ML estimates

amorphous iron-cobalt-boron (46 at.% Fe, 30 at.% Co and 24 at.% B) | ML-r²SCAN (remark: a learned potential made the glass; the modulus is about 15% above a fully relaxed glass's) | E: 188 GPa
amorphous SiBN:H (25 at.% Si, 56 at.% B, 11 at.% N and 8 at.% H, mass density 2.339 g cm⁻³) | ML-r2SCAN+rVV10 (remark: a learned potential made the glass) | E: 189 GPa
amorphous La20.2Si16.5O63.3 | ML-r2SCAN+rVV10 (remark: a learned potential made the glass) | E: 77 GPa
amorphous titanium-tellurium (29 at.% Ti and 71 at.% Te) | ML-r2SCAN+rVV10 (remark: a learned potential made the glass) | E: 29 GPa
amorphous Zn75W14Te7Ga4 oxide | ML-r2SCAN+rVV10 (remark: a learned potential made the glass) | E: 73 GPa
amorphous gallium-tellurium-sulfur (8 at.% Ga, 59 at.% Te and 33 at.% S) | ML-r2SCAN+rVV10 (remark: a learned potential made the glass) | E: 20 GPa
amorphous Si29.5Y12O21.7N36.9 | ML-r2SCAN+rVV10 (remark: a learned potential made the glass) | E: 153 GPa
amorphous In34.6Si9.2O28.1N28.1 | ML-r2SCAN+rVV10 (remark: a learned potential made the glass) | E: 113 GPa